K2.94Na0.06ClO (Pm-3m) shows an ML-estimated static relative permittivity of around 13.3.
RT ML-estimated static dielectric constant of Eu2MnAlF9: 7.6
In contrast, LaB4BrO8 has an ML-estimated low-frequency dielectric constant of 8.
FeIn2O4 datasheet
ML-estimated zero-frequency dielectric constant (typ.): 11.5